Estimates for ideal, clean interfaces

- P6422 TaSi2(0001) on P-3m1 BaMg2Sb2(0001): ML-r²SCAN+rVV10 (remark: this method failed a lab check: work of separation) interface separation energy 1.78 J m⁻²
- Ta2C(0001)/BaSnF6(10-10): ML-r²SCAN+rVV10 (remark: this method failed a lab check: work of separation) interface separation energy 1.74 J m⁻²
- Ru(0001) on WSi-ended W5Si3(110) (W5Si3 structure): ML-r²SCAN+rVV10 (remark: this method has passed no lab check, and failed one on pairs that react) work of interfacial separation per unit area 5.16 J m⁻²
- Fm-3m TiC(100) on Fm-3m ThSe(100): ML-r²SCAN+rVV10 interface separation energy 1.67 J m⁻²
- ErMg(100)/Ta2C(01-11): ML-r²SCAN+rVV10 interface separation energy 2.85 J m⁻²
- Co2Si(100)/LaPb3(100): ML-r²SCAN+rVV10 interface separation energy 2.86 J m⁻²
- SrMg(100)/Dy(10-10): ML-r²SCAN+rVV10 interface separation energy 1.6 J m⁻²
- Fm-3m ScB12(110) on C2/c Ta6S(100): ML-r²SCAN+rVV10 interface separation energy 4.98 J m⁻²
- BaNbO3(110)/CuGaSe2(101): ML-r²SCAN+rVV10 (remark: this method failed a lab check: work of separation) interface separation energy 0.88 J m⁻²
- RbLaS2(10-14)/SiC2N4(110): ML-r²SCAN+rVV10 interface separation energy 0.43 J m⁻²
- Sc2C(0001)/TaIrTe4(001): ML-r²SCAN+rVV10 interface separation energy 1.78 J m⁻²
- Ru4Si3(001)/Ho(10-10): ML-r²SCAN+rVV10 interface separation energy 3.94 J m⁻²
- Ir2P(110)/Mg(10-10): ML-r²SCAN+rVV10 interface separation energy 2.94 J m⁻²
- Pm-3m VRh3(110) on P6/mmm LaCu2(10-11): ML-r²SCAN+rVV10 interface separation energy 3.6 J m⁻²
- LuRh2(111)/TaS2(0001): ML-r²SCAN+rVV10 interface separation energy 2.48 J m⁻²
- CuMnAs(001)/perovskite CaSnO3(001): ML-r²SCAN+rVV10 (remark: this method failed a lab check: work of separation) interface separation energy 1.86 J m⁻²
- Ag(111)/hexagonal Co(0001): ML-r²SCAN+rVV10 interface separation energy 2.64 J m⁻²
- YB4(001)/Nb(100): ML-r²SCAN+rVV10 interface separation energy 5.03 J m⁻²
- Al(100)/Cr5B3(001): ML-r²SCAN+rVV10 interface separation energy 5.08 J m⁻²
- Mo3Ga(100)/Al(100): ML-r²SCAN+rVV10 interface separation energy 4.07 J m⁻²
- Fd-3m PrMg2(110) on Fm-3m PtIn2(110): ML-r²SCAN+rVV10 interface separation energy 2.47 J m⁻²
- YbHg(111)/rhombohedral LaAlO3(10-11): ML-r²SCAN+rVV10 (remark: this method failed a lab check: work of separation) interface separation energy 1.44 J m⁻²
- Cu3Au(111) on WSi2(101) (molybdenum disilicide structure): ML-r²SCAN+rVV10 (remark: this method has passed no lab check, and failed one on pairs that react) work of interfacial separation per unit area 3.07 J m⁻²
- ErMg(100)/CuAl(001): ML-r²SCAN+rVV10 interface separation energy 3.16 J m⁻²
- Ce(111) on MgWO4(−111) (wolframite structure): ML-r²SCAN+rVV10 (remark: this method failed a lab check: a work of adhesion's change between two substrates) work of interfacial separation per unit area 2.37 J m⁻²
- R-3m GaGeTe(0001) on P42/mnm TiO2(110): ML-r²SCAN+rVV10 interface separation energy 0.18 J m⁻²
- BaSe3(101)/Li2Se(111): ML-r²SCAN+rVV10 interface separation energy 0.39 J m⁻²
- monoclinic MoO2(10-1)/RbSmS2(10-14): ML-r²SCAN+rVV10 (remark: this method failed a lab check: work of separation) interface separation energy 0.61 J m⁻²
- InTe(111)/Au(110): ML-r²SCAN+rVV10 interface separation energy 1.71 J m⁻²
- I4/mcm CuAl2(110) on Cmc21 Zn2PN3(100): ML-r²SCAN+rVV10 (remark: this method failed a lab check: work of separation) interface separation energy 1.6 J m⁻²
- YAg(110)/Ta5N6(10-10): ML-r²SCAN+rVV10 interface separation energy 3.3 J m⁻²
- CuS2(110)/Nb5B6(010): ML-r²SCAN+rVV10 interface separation energy 4.03 J m⁻²